formula  functional  remark  predicted optical band gap (Tauc) [eV]
amorphous Al2O3–TeO2–GeO2 (65.3 mol% Al2O3, 19.8 mol% TeO2, 14.9 mol% GeO2)  ML-r2SCAN with HSE06's shift  a learned potential made the glass; this method failed a lab check  4.59
amorphous Te60Si30In10  ML-r2SCAN with HSE06's shift  a learned potential made the glass; this method failed a lab check  1.16
amorphous SiO2–Ta2O5–SnO2 (61.7 mol% SiO2, 14.3 mol% Ta2O5, 24 mol% SnO2)  ML-r2SCAN with HSE06's shift  a learned potential made the glass; this method failed a lab check  4.81
amorphous Sb25Se50Ba25  ML-r2SCAN with HSE06's shift  a learned potential made the glass; this method failed a lab check  1.78
amorphous Ge36As23Se41 (at.%)  ML-r2SCAN with HSE06's shift  a learned potential made the glass; this method failed a lab check  0.96
amorphous HfO2–SiO2–Al2O3 (43.5 mol% HfO2, 38.8 mol% SiO2, 17.6 mol% Al2O3)  ML-r2SCAN with HSE06's shift  a learned potential made the glass; this method failed a lab check  5.96
amorphous La0.56Hf0.44O0.84N0.59  ML-r2SCAN with HSE06's shift  a learned potential made the glass; this method failed a lab check  3.19
amorphous Pb33Sb26Se21Al20 oxide  ML-r2SCAN with HSE06's shift  a learned potential made the glass; this method failed a lab check  3.83
amorphous ZrO2–Y2O3–P2O5 (89.5 mol% ZrO2, 5.5 mol% Y2O3, 5 mol% P2O5)  ML-r2SCAN with HSE06's shift  a learned potential made the glass; this method failed a lab check  5.16
amorphous Ga4Te64S32 (at.%)  ML-r2SCAN with HSE06's shift  a learned potential made the glass; this method failed a lab check  0.58
amorphous Si0.61Hf0.25Y0.14O1.33N0.4  ML-r2SCAN with HSE06's shift  a learned potential made the glass; this method failed a lab check  4.70
amorphous Sn16Ge20Se64 (at.%)  ML-r2SCAN with HSE06's shift  a learned potential made the glass; this method failed a lab check  1.25